{"compound": "LiSiO4H3", "space_group": "Pc", "method": "ML-DFT-HSE06", "clamped-ion dielectric permittivity ε(∞)": 2.27}
{"compound": "Rb2FrSiF7", "space_group": "P4/mbm", "method": "ML-DFT-r2SCAN", "clamped-ion dielectric permittivity ε(∞)": 2.13}
{"compound": "Al11O15N", "space_group": "P1", "method": "ML-DFT-r2SCAN", "clamped-ion dielectric permittivity ε(∞)": 3.05}
{"compound": "V2ZrRaO8", "space_group": "C2/m", "method": "ML-DFT-r2SCAN", "clamped-ion dielectric permittivity ε(∞)": 3.57}
{"compound": "Cs3RbIr2F12", "space_group": "Cmmm", "method": "ML-r²SCAN and r²SCAN+rVV10", "clamped-ion dielectric permittivity ε(∞)": 2.43}
{"compound": "C14H13NO2", "space_group": "P-1", "method": "ML-DFT-r2SCAN", "high-frequency dielectric constant ε∞ (r2SCAN)": 3.02}
{"compound": "CrKFr2H6", "space_group": "Fm-3m", "method": "ML-DFT-HSE06", "clamped-ion dielectric permittivity ε(∞)": 3.12}
{"compound": "GaRaH5", "space_group": "P21", "method": "ML-DFT-r2SCAN", "clamped-ion dielectric permittivity ε(∞)": 3.61}
{"compound": "MgCoF4", "space_group": "I-42m", "method": "ML-r²SCAN+U and HSE06", "clamped-ion dielectric permittivity ε(∞)": 2.12}
{"compound": "ScIn2(BO3)3", "space_group": "C2/c", "method": "ML-DFT-HSE06", "clamped-ion dielectric permittivity ε(∞)": 3.35}
{"compound": "V3NaO7", "space_group": "C2", "method": "ML-DFT-HSE06", "clamped-ion dielectric permittivity ε(∞)": 4.35}
{"compound": "C6H16BrN", "space_group": "P21", "method": "ML-DFT-r2SCAN", "high-frequency dielectric constant ε∞ (r2SCAN)": 2.48}
{"compound": "W8Sn7BaO26", "space_group": "I41/amd", "method": "ML-DFT-HSE06", "clamped-ion dielectric permittivity ε(∞)": 5.90}
{"compound": "SnGe2S3", "space_group": "P21", "method": "ML-DFT-r2SCAN", "high-frequency dielectric constant ε∞ (r2SCAN)": 10.7}
{"compound": "BiK3Se3", "space_group": "C2/m", "method": "ML-DFT-r2SCAN", "high-frequency dielectric constant ε∞ (r2SCAN)": 4.20}
{"compound": "zinc diiodide", "space_group": "P-3m1", "method": "ML-r²SCAN and r²SCAN+rVV10", "clamped-ion dielectric permittivity ε(∞)": 5.09}
{"compound": "AcBO3", "space_group": "R-3c", "method": "ML-DFT-HSE06", "clamped-ion dielectric permittivity ε(∞)": 3.22}
{"compound": "AlEr3S6", "space_group": "P2", "method": "ML-DFT-HSE06", "clamped-ion dielectric permittivity ε(∞)": 5.92}
{"compound": "PbFeF5·2H2O", "space_group": "Imma", "method": "ML-DFT-HSE06", "clamped-ion dielectric permittivity ε(∞)": 2.64}
{"compound": "ErTlSe2", "space_group": "R-3m", "method": "ML-DFT-HSE06", "clamped-ion dielectric permittivity ε(∞)": 7.23}
{"compound": "Y3InS6", "space_group": "R3", "method": "ML-DFT-HSE06", "clamped-ion dielectric permittivity ε(∞)": 5.90}
{"compound": "Al7YP8", "space_group": "Cm", "method": "ML-DFT-HSE06", "clamped-ion dielectric permittivity ε(∞)": 7.44}
{"compound": "TiMgK3Br9", "space_group": "P-4", "method": "ML-DFT-r2SCAN", "clamped-ion dielectric permittivity ε(∞)": 3.35}
{"compound": "Sr3Ga3NbSi2O14", "space_group": "P321", "method": "ML-DFT-HSE06", "clamped-ion dielectric permittivity ε(∞)": 3.18}